According to ML-r2SCAN with HSE06 band edges, a Ca substitutional on Li in Li3PO4 (Pmn2_1) (in the growth that favours it most) (remark: further charges may be stable) has a formation energy at the VBM for charge state 0 of 3.73 eV. At the ML-r2SCAN+rVV10 with HSE06 band edges level, Se on Ti's site in NaScTi2Se2S4 (C2/m) (in the growth that favours it most) (remark: further charges may be stable) shows a formation energy at the VBM for charge state 0 of 1.64 eV. According to ML-r2SCAN+rVV10 with HSE06 band edges, Ga on In's site in BiInSe3 (R3m) (in the growth that favours it most) (remark: further charges may be stable) has a formation energy at the VBM for charge state 0 of 0.35 eV. At the ML-r2SCAN+rVV10 with HSE06 band edges level, a S interstitial in As2S2Se (R-3m) (in the growth that favours it most) (remark: further charges may be stable) shows a formation energy at the VBM for charge state 0 of 1.65 eV. According to ML-r2SCAN with HSE06 band edges, an As substitutional on Sn in ZrNiSn (F-43m) (in the growth that favours it most) (remark: further charges may be stable) has a formation energy at the VBM for charge state 0 of 0.20 eV. At the ML-r2SCAN with HSE06 band edges level, an Au substitutional on Sr in Sr3Se2O (Ccce) (in the growth that favours it most) (remark: further charges may be stable) shows a formation energy at the VBM for charge state 0 of 2.00 eV. At the ML-r2SCAN with HSE06 band edges level, a Zr substitutional on Dy in Na2Dy2Bi2O7 (R-3m) (in the growth that favours it most) (remark: further charges may be stable) shows a formation energy at the VBM for charge state 0 of 1.52 eV. According to ML-r2SCAN with HSE06 band edges, a Ge substitutional on P in Cu4SiP8 (I4_1/a) (in the growth that favours it most) (remark: further charges may be stable) has a formation energy at the VBM for charge state 0 of 1.17 eV. At the ML-r2SCAN with HSE06 band edges level, a N vacancy defect in MgAl2CN4 (I-42m) (in the growth that favours it most) (remark: further charges may be stable) shows a formation energy at the VBM for charge state 0 of 3.20 eV. According to ML-r2SCAN+rVV10 with HSE06 band edges, a F substitutional on S in AsS2 (P2_1) (in the growth that favours it most) (remark: further charges may be stable) has a formation energy at the VBM for charge state 0 of 1.09 eV. At the ML-r2SCAN with HSE06 band edges level, Al on Sn's site in Ta2FePtSn2 (I-42d) (in the growth that favours it most) (remark: further charges may be stable) shows a formation energy at the VBM for charge state 0 of 1.43 eV. According to ML-r2SCAN with HSE06 band edges, a Sn substitutional on Sb in half-Heusler TaRuSb (in the growth that favours it most) (remark: further charges may be stable) has a formation energy at the VBM for charge state 0 of 0.87 eV. According to ML-r2SCAN+rVV10 with HSE06 band edges, a Sn substitutional on Ge in Sr4GeAs4 (P-43n) (in the growth that favours it most) (remark: further charges may be stable) has a formation energy at the VBM for charge state 0 of -0.01 eV. At the ML-r2SCAN+rVV10 with HSE06 band edges level, a Hf vacancy defect in W7HfSe16 (P-6m2) (in the growth that favours it most) (remark: further charges may be stable) shows a formation energy at the VBM for charge state 0 of 2.83 eV. At the ML-r2SCAN with HSE06 band edges level, N on O's site in Sn(SeO3)2 (P21/c) (in the growth that favours it most) (remark: further charges may be stable) shows a formation energy at the VBM for charge state 0 of 4.26 eV. According to ML-r2SCAN+rVV10 with HSE06 band edges, a B substitutional on Si in Al2SiTe (I-42d) (in the growth that favours it most) (remark: further charges may be stable) has a formation energy at the VBM for charge state 0 of 1.62 eV.